Surrogate-model predictions

According to surrogate HSE06, one Be atom in an interstitial position paired with P occupying one Y site at nearest-neighbour distance in bixbyite Y2O3 has a binding energy for P_Y(0) + Be_i(0) → P_Y–Be_i(0) of 2.31 eV.

According to ML-HSE06, a complex of a boron atom occupying a zirconium site and substitutional iron on the zirconium sublattice in HfZrO4 (Pc) (an ordered alloy) (remark: shallow levels aren't counted) has a transition level above valence band (+1/0) of 0.92 eV.

According to surrogate HSE06, a vacant calcium site beside nitrogen in place of one fluorine atom in CaF2 (Fm-3m) has a complex binding energy, N_F(-1) + v_Ca(-2) → N_F–v_Ca(-3) of -0.86 eV.

At the ML-HSE06 level, the nearest-neighbour pair of Al occupying one Hf site and an interstitial Mn atom in monoclinic HfO2 (P21/c) shows an association energy for Al_Hf(-1) + Mn_i(0) → Al_Hf–Mn_i(-1) of 0.75 eV.

According to surrogate HSE06, substitutional P on the Al site in the first coordination shell of a single N vacancy in wurtzite AlN (P63mc) has a stabilization energy of the pair in P_Al(0) + v_N(0) → P_Al–v_N(0) of 2.38 eV.

At the ML-HSE06 level, the Y_Zn-O_i pair in InGaZnO4 (P2/m) (an ordered alloy) shows a binding energy of the -1 complex of 1.67 eV.

At the estimated HSE06 level, Ba on the Zr site next to N on the O site in monoclinic ZrO2 shows a stabilization energy of the pair in Ba_Zr(0) + N_O(+2) → Ba_Zr–N_O(+2) of 2.72 eV.

At the surrogate r2SCAN level, the 0 state of interstitially diffusing Pd in cuprite Cu2O shows a kinetic barrier to long-range diffusion of 0.39 eV.